| formula | space group | system | functional | remark | result |
|---|---|---|---|---|---|
| H16C14Br3N2Cl3 | P21/c, monoclinic | - | ML-r2SCAN | - | bulk modulus 10 GPa |
| V3Nb/a-Al2O3 gate stack | - | - | ML-r2SCAN | a learned potential made the glass | unrelaxed work of separation 3.1 J/m² |
| KBeAs | C2/m, monoclinic | - | ML-r²SCAN+rVV10 | - | hole mass 0.6 m_e |
| W3B2C2 | P63/mmc | (0001) surface | ML-RPBE | - | adsorption energy of S by RPBE -2.3 eV |
| CuMg2GaS4 | I-42m, tetragonal | hydrogen interstitial (H_{i}) | ML-r²SCAN with HSE06 band edges | further charges may be stable | transition level above valence band (0/-1) 1.9 eV |
| (112)-oriented ScTa4Nb4 surface | I4/mmm, tetragonal | - | an ML model of the study of adsorption in HSE06 (starting from r²SCAN's structures) | - | adsorption energy of H by HSE06 -1.2 eV |
| GaAs0.5Sb0.5/InAs on GaAs(001) | - | - | ML-HSE06 + spin-orbit coupling | this method failed a lab check | hole barrier from the first layer into the second 0.3 eV |
| a-La0.51Al0.49O1.5 | - | - | ML-r2SCAN | a learned potential made the glass | static dielectric constant 17 |
| cubic indium arsenide (110)/tetragonal calcium tungstate (001) heterojunction | - | - | ML-r²SCAN+rVV10 with HSE06 band edges | - | valence offset (film less substrate) 3.7 eV |
| Sr3Al2P4 | C2/c, monoclinic | - | ML-r²SCAN+rVV10 | - | electron effective mass 0.7 electron masses |
| (001)-oriented Ag2FeO4 surface | I41/a, tetragonal | - | ML-r²SCAN+U+rVV10 | - | ionization energy 6.4 eV |
| hexagonal ErGaO3 | - | - | ML-r²SCANh | - | static dielectric constant 12 |